{"formula": "CsCaP", "sg": "P4/nmm", "xc": "ML-r2SCAN", "ε(0)": 12.3}
{"formula": "CaMoF6", "sg": "R-3", "xc": "ML-r2SCAN+U", "hole effective mass [m_0]": 17.5}
{"formula": "crystalline NbTaN2/a-HfSiO4, with 7 O/nm² at the interface", "xc": "ML-r2SCAN", "remark": "a learned potential made the glass", "unrelaxed Wad [J/m2]": 2.83}
{"formula": "orthorhombic Ba2InAsTe2", "sg": "#62", "xc": "ML-r2SCAN+rVV10", "electron band mass [m_0]": 0.33}